| Compound | Symmetry | System | Method | Remark | Result |
|---|---|---|---|---|---|
| P21/m Ta2Se3(10-1) on P-3m1 HfS2(0001) | - | - | ML-r²SCAN+rVV10 | this method failed a lab check | interface separation energy 0.29 J/m² |
| ordered LiMg4Ag3Sb3.5As0.5 | P-43m | - | ML-r²SCAN+rVV10 | - | predicted electronic band gap 0.00 eV |
| melt-quenched amorphous Ga0.65Ta0.35O1.85 | - | - | ML-r²SCAN+rVV10 | a learned potential made the glass | gravimetric density 6.21 g/cc |
| orthorhombic MoO3(100) deposited on scheelite-type CaWO4(001) | - | - | ML-r²SCAN+rVV10 with HSE06 band edges | - | valence-band offset (film minus the substrate) -1.26 eV |
| monoclinic TaSb2(001)/orthorhombic SiS2(100) interface | - | - | ML-r²SCAN+rVV10 with HSE06 band edges | this method failed a lab check | barrier height Φ_Bn 1.45 eV |
| silver scandium sulfide (AgSc5S4) | C2/m | - | ML-DFT (r2SCAN) | - | formation energy per atom -1.71 eV/atom |
| magnesium indium fluoride (MgInF3) | C2/m | - | ML-r²SCAN+rVV10 | - | shear modulus μ 15.7 GPa |
| LiZn2AlSe4 | I-42m | Zn vacancy | ML-r²SCAN with HSE06 band edges | further charges may be stable | (0/-) level relative to the valence band maximum 0.90 eV |
| Ba3CaP2N6 | P-3m1 | - | ML-r²SCAN, quasi-harmonic to first order | - | r²SCAN orientation-averaged coefficient of linear thermal expansion at room temperature 11.4 ppm/K |
| interface between Pt(111) and Na2O(110) | - | - | ML-r²SCAN+rVV10 with HSE06 band edges | - | barrier height Φ_Bn 1.41 eV |
| Sr0.5Ba0.5HfO3/KTaO3 heterojunction, pseudomorphic on SrZr0.5Ti0.5O3(001) | - | - | an ML model of a dielectric-dependent hybrid + spin-orbit coupling | this method failed a lab check | conduction-band offset (second layer minus the first layer) -1.99 eV |
| ThRh2In | P63/mmc | - | ML-DFT (r2SCAN) | without LO-TO splitting | ω_max(Γ) 181 cm^-1 |
| ordered Mg0.8Zn0.2O | I4/m | (310)-oriented surface | ML-r²SCAN+rVV10 | - | IP 5.01 eV |
| Hf-Al-Sn compound Hf10Al3Sn3 | P-62m | (0001)-oriented surface | ML-RPBE | - | RPBE adsorption energy of CO -3.01 eV |
| LiLaLuBiO6 | Ama2 | (120)-oriented surface, from the bulk band edges | ML-hybrid DFT (HSE06) | - | IP 7.10 eV |
| orthorhombic PdS2(001) deposited on cubic AlAs(110) | - | - | ML-r²SCAN+rVV10 with HSE06 band edges | - | valence-band offset (film minus the substrate) 0.30 eV |
| Ca2Si6As12Pt3 | R-3m | - | ML-r²SCAN+rVV10 | - | predicted electronic band gap 0.05 eV |
| two-layer MnSe2 slab | - | - | ML-r²SCAN+rVV10 | this method failed a lab check | separation work 0.316 J/m² |
| gallium iron germanide (Ga2FeGe) | Fm-3m | (110)-oriented surface | ML-RPBE | - | DFT-RPBE adsorption energy E_ads of N 0.33 eV |
| SbIrBr6 | C2 | - | ML-r²SCAN+rVV10 | - | electron effective mass m* 1.46 m₀ |
| C17H17NO2S | P21 | - | ML-hybrid DFT (HSE06) | - | predicted electronic band gap 4.22 eV |
| cerium nickel oxide (Ce7Ni2O16) | I41/amd | (110)-oriented surface, from the bulk band edges | ML-DFT (r2SCAN) | - | IP 5.41 eV |
| tantalum gallium cobalt silicide (Ta8Ga3Co4Si3) | I422 | - | ML-DFT (r2SCAN) | - | formation energy per atom -0.45 eV/atom |
| monolayer BiOI on a 1T-TaSe2 electrode | - | - | ML-r²SCAN+rVV10 with HSE06 band edges | this method failed a lab check | barrier height Φ_Bn 0.20 eV |